The numbers that follow are not calculations or measurements: all are machine-learned estimates of what the specified method would give. Some random noise has been added.

Property: dopant segregation energy; system: C occupying one Si site placed at the ScIr-on-SiGe(110) interface (remark: an idealized interface); ML-predicted r2SCAN value: about -0.8 eV.
For Bi on the Si sublattice at the plane of contact between palladium diarsenide (relaxed from COD 9012346) and silicon(100) (remark: an idealized interface), ML-predicted r2SCAN gives the dopant segregation energy (best interface site relative to the semiconductor interior, negative if the interface is preferred) as about -1.3 eV.
For an interface between alpha-FeSi2 and silicon(100) containing an extra Al atom between lattice sites (remark: an idealized interface), ML-predicted r2SCAN gives the segregation energy (final minus initial energy as the dopant leaves the semiconductor interior for the best interface site) as -2.44 eV.
Using ML-predicted r2SCAN, we find that the best-site segregation energy for the Re2P/silicon(100) interface with interstitial Cu (remark: an idealized interface) is about -1.6 eV.
According to ML-predicted r2SCAN, the segregation energy (minimum dopant energy over interface sites minus its energy within the semiconductor) for Te occupying one Si site at the boundary between SiGe(110) and a film of Zr5Ge3 (remark: an idealized interface) equals about -2.49 eV.
Result for the Cr interstitial in the interfacial region of a-TiZrO4/germanium(100) (remark: an idealized interface; a learned potential made the glass), ML-predicted r2SCAN level, segregation energy: -1.7 eV.
For the N interstitial at the junction of a-Zr0.9Al0.1O1.95 and silicon(100) (remark: an idealized interface; a learned potential made the glass), the segregation energy (energy change on moving the dopant from inside the semiconductor to its most stable interface site) expected from ML-predicted r2SCAN is about -1.22 eV.
The interfacial segregation energy (energy at the preferred interface site, taking the semiconductor interior as zero) for a single Ag interstitial at the boundary between germanium(110) and a film of thallium (remark: an idealized interface), according to ML-predicted r2SCAN, is -2.08 eV.
